* MoF₂ (space group Pnma, orthorhombic): ML-HSE06 hybrid DFT predicted E_g 3.13 eV
* C₆H₁₀S₅ (space group I4/mmm, tetragonal): ML-HSE06 hybrid DFT predicted E_g 3.10 eV
* Tl₂C₅O₁₃ (space group P-1, triclinic): ML-HSE06 hybrid DFT predicted E_g 3.14 eV
* K₂BaCeO₄ (space group P2/m, monoclinic): ML-HSE06 hybrid DFT predicted E_g 3.89 eV
* GdGeBO5 (space group P3m1): ML-HSE06 hybrid DFT predicted E_g 5.62 eV
* TaCuBi3F20 (space group C2/c): ML-HSE06 hybrid DFT predicted E_g 1.27 eV
* CoNi2IrRh2O11 (space group Cmce): ML-HSE06 hybrid DFT predicted E_g 0.00 eV
* NaRhGeO₄ (space group P2₁/m, monoclinic): ML-HSE06 hybrid DFT predicted E_g 3.61 eV
* BaCd₂Sb₂ (space group P-3m1, trigonal): ML-DD-r2SCANH predicted E_g 0.63 eV
* RbTl₃(PtO₃)₂ (space group P321, trigonal): ML-HSE06 hybrid DFT predicted E_g 2.23 eV
* Lu₂GeO₅ (space group P2₁/c, monoclinic): ML-GW (G₀W₀@r2SCAN) predicted E_g 6.18 eV
* Tl₂HgSnN₂Te₂ (space group C2, monoclinic): ML-GW (G₀W₀@HSE06) predicted E_g 0.73 eV
* TlScSnCl6 (space group P312): ML-HSE06 hybrid DFT predicted E_g 4.00 eV
* Sr₄Fe₂ON₄ (space group Cmce, orthorhombic): ML-HSE06 hybrid DFT predicted E_g 2.19 eV
* Sr₅Be₂O₇ (space group Cc, monoclinic): ML-HSE06 hybrid DFT predicted E_g 5.10 eV
* NaLaIn₂Br₆ (space group R3, rhombohedral): ML-HSE06 hybrid DFT predicted E_g 4.09 eV
* AgBr (silver bromide) (space group P3₂21, trigonal): ML-HSE06+D3 predicted E_g 2.18 eV
* ZnMg₆O₇ (space group R3, rhombohedral): ML-HSE06 hybrid DFT predicted E_g 5.38 eV
* Ca(NO₂)₂·H₂O (space group P6₅, hexagonal): ML-HSE06 hybrid DFT predicted E_g 5.09 eV
* CaDy₂MgAlSi₃O₁₁N (space group F222, orthorhombic): ML-HSE06 hybrid DFT (remark: 4f levels left out) predicted E_g 4.70 eV
* Cs₂₄In₃Au₉Br₄Cl₈ (space group P2₁/c, monoclinic): ML-HSE06 hybrid DFT predicted E_g 0.87 eV
* Sr5Cr2P7 (space group P-1): ML-HSE06 hybrid DFT predicted E_g 0.35 eV
* InAlSnO₄ (space group P-1, triclinic): ML-HSE06 hybrid DFT predicted E_g 2.34 eV
* Mn₃AlTlSnSe₆ (space group P2₁/c, monoclinic): ML-HSE06 hybrid DFT predicted E_g 1.98 eV